Neural-network predictions.

ML-r2SCAN run on ZrMn3Pd12 [P4/mmm] finished: reflectance at 450 nm = 60.2 %
ML-r2SCAN run on Sr3YRhO6 [R-3c], temperature: 300 K finished: phonon thermal conductivity for a grain size of 100 nm = 4.4 W/(m K)
ML-r2SCAN+rVV10 run on Na3(AsF6)I2 [Cc] finished: conduction-band density-of-states effective mass = 0.83 m₀
ML-HSE06 run on BaP2F12 [P-1], fluorine interstitial (remark: further charges may be stable) finished: Ec − ε(1-/0) = 6.26 eV
ML-r2SCAN + spin-orbit coupling run on BaSi2P2 [P63/mmc] finished: valence-band spin splitting = 0.00 meV
ML-r2SCAN run on Ta3Ti6Zn4Si2 [I4/mmm] finished: small-sphere absorption in water over the 700–1350 nm range = 4.58 μm²/μm³
ML-r2SCAN run on Ti2AlGe3 [Amm2] finished: C33 = 219 GPa
ML-r2SCAN run on ordered Ba0.75Ca0.25Mg2 [P3m1] finished: ρ0λ along the best axis = 23.9 ×10⁻¹⁶ Ω m²